Estimates from a network trained on simulations for known or invented materials (not simulated directly).

We ran ML-r2SCAN+rVV10 on amorphous silicon tungsten aluminum phosphorus oxide (W/(Si+W+Al+P) = 0.17, Al/(Si+W+Al+P) = 0.16, P/(Si+W+Al+P) = 0.04) (remark: a learned potential made the glass) and found that its density ρ is 3.04 g/cm^3. When amorphous Zr39Sn34Zn27 oxide is calculated with ML-r2SCAN+rVV10 (remark: a learned potential made the glass), the density ρ is 5.91 g/cm^3. We ran ML-r2SCAN+rVV10 on amorphous Hf62Si23Al15 oxide (remark: a learned potential made the glass) and found that its density ρ is 6.98 g/cm^3. When amorphous Hf51Sc31La18 oxide is calculated with ML-r2SCAN+rVV10 (remark: a learned potential made the glass), the density ρ is 7.31 g/cm^3. We ran ML-r2SCAN+rVV10 on amorphous Ta83Fe17 oxide (remark: a learned potential made the glass) and found that its density ρ is 7.33 g/cm^3. We ran ML-r2SCAN+rVV10 on a-SiZrON (34.47 at.% Si, 0.7 at.% Zr, 53.81 at.% O and 11.02 at.% N) (remark: a learned potential made the glass) and found that its density ρ is 2.44 g/cm^3. When amorphous Ge35Te43Se22 is calculated with ML-r2SCAN+rVV10 (remark: a learned potential made the glass), the density ρ is 5.04 g/cm^3. When Co-B-Ni metallic glass (32 at.% B and 28 at.% Ni, balance Co) is calculated with ML-r²SCAN (remark: a learned potential made the glass), the density ρ is 7.99 g/cm^3. We ran ML-r²SCAN on W-Zr-Zn metallic glass (25 at.% Zr and 24 at.% Zn, balance W) (remark: a learned potential made the glass) and found that its density ρ is 12.64 g/cm^3. We ran ML-r2SCAN+rVV10 on a-Se-Te-Ge (26 at.% Te and 9 at.% Ge, balance Se) (remark: a learned potential made the glass) and found that its density ρ is 4.70 g/cm^3. When amorphous Co69Ba11W20 is calculated with ML-r²SCAN (remark: a learned potential made the glass), the density ρ is 9.88 g/cm^3. We ran ML-r2SCAN+rVV10 on amorphous tantalum silicon oxide (Ta0.96Si0.04O2.48) (remark: a learned potential made the glass) and found that its density ρ is 7.25 g/cm^3.